Machine-learning estimates, not calculations

Formula & Theory & Remark & Work of separation [J/m²] \\
\hline
molybdenum mononitride (11-20)/distrontium germanide (010) interface & surrogate r2SCAN+rVV10 & this method failed a lab check: work of separation & 2.3 \\
Ni(001) on YPO4(100) (zircon structure) & surrogate r2SCAN+rVV10 & this method failed a lab check: a work of adhesion's change between two substrates & 1 \\
NbIr3 (100)/RuGa2 (111) interface & surrogate r2SCAN+rVV10 & this method failed a lab check: work of separation & 4 \\
In(101) on Bi2O3(010) (bismite structure) & surrogate r2SCAN+rVV10 & this method failed a lab check: a work of adhesion's change between two substrates & 0.6 \\
P63/mmc WSe2(0001) on P-3c1 Mg4Ta2O9(0001) & surrogate r2SCAN+rVV10 & - & 0.4 \\
Mo2GaC (0001)/ZrW2 (111) interface & surrogate r2SCAN+rVV10 & - & 6.5 \\
strontium (111) on a silica (0001) (quartz structure) substrate & surrogate r2SCAN+rVV10 & this method failed a lab check: a work of adhesion's change between two substrates & 0.4 \\
P21/m MoTe2(001) on P6/mmm ZrB2(0001) & surrogate r2SCAN+rVV10 & - & 2.1 \\
cadmium diarsenide (100)/BaAgP (0001) interface & surrogate r2SCAN+rVV10 & - & 1.8 \\
Ti3InN (110)/LuPd (100) interface & surrogate r2SCAN+rVV10 & - & 3.5 \\
ScPt (110)/pentaniobium trisilicide (110) interface & surrogate r2SCAN+rVV10 & - & 3.1 \\
tungsten diboride (10-12)/manganese(II) fluoride (101) interface & surrogate r2SCAN+rVV10 & this method failed a lab check: work of separation & 1.4 \\
HfRu (111)/scandium diboride (0001) interface & surrogate r2SCAN+rVV10 & - & 5.4 \\
zirconium dihydride (101)/La2Pd2O5 (100) interface & surrogate r2SCAN+rVV10 & this method failed a lab check: work of separation & 1.4 \\
zirconium (10-10)/LaRh2 (111) interface & surrogate r2SCAN+rVV10 & - & 3.4 \\
palladium (111) on a zirconium monosilicide (111) (FeB structure) substrate & surrogate r2SCAN+rVV10 & this method has passed no lab check, and failed one on pairs that react & 4.1 \\
P21/m TaSe3(10-1) on P63mc GaN(0001)A & surrogate r2SCAN+rVV10 & this method failed a lab check: work of separation & 0.8 \\
argon (111)/potassium bromate (11-20) interface & surrogate r2SCAN+rVV10 & - & 0.1 \\
cadmium telluride (110)/tetragonal lead titanate (100) interface & surrogate r2SCAN+rVV10 & - & 0.5 \\
tin dioxide (100)/strontium selenide (100) interface & surrogate r2SCAN+rVV10 & - & 0.6 \\
P4/mbm Hf3Si2(110) on P4/nmm InBi(102) & surrogate r2SCAN+rVV10 & - & 2.4 \\
P6/mmm ThNi2(10-10) on Pm-3m LiTl(100) & surrogate r2SCAN+rVV10 & - & 2.2 \\
Ru(0001) on C-ended Ti3AlC(111) (antiperovskite structure) & surrogate r2SCAN+rVV10 & this method has passed no lab check, and failed one on pairs that react & 5.2 \\
P4/mbm Hf3Si2(110) on P6/mmm ZrB2(10-11) & surrogate r2SCAN+rVV10 & - & 4.2 \\
ruthenium diboride (001)/Y4C5 (100) interface & surrogate r2SCAN+rVV10 & - & 2.2 \\
trimolybdenum silicide (110)/MgCu2 (110) interface & surrogate r2SCAN+rVV10 & - & 4.8 \\
NbPd3 (001)/tantalum phosphide (001) interface & surrogate r2SCAN+rVV10 & - & 4.9 \\
silver (111)/magnesium tungstate (110) interface & surrogate r2SCAN+rVV10 & this method failed a lab check: work of separation & 0.5 \\
trinickel diselenide (10-11)/body-centered cubic tungsten (100) interface & surrogate r2SCAN+rVV10 & - & 3.4 \\
C2/m AlNbO4(001) on R3m MoS2(0001) & surrogate r2SCAN+rVV10 & - & 0.4 \\
I4/mmm TiAl3(101) on P21/c La2SiO5(10-1) & surrogate r2SCAN+rVV10 & this method failed a lab check: work of separation & 1.4 \\
iron trigallide (111)/lead chloride (001) interface & surrogate r2SCAN+rVV10 & - & 0.7 \\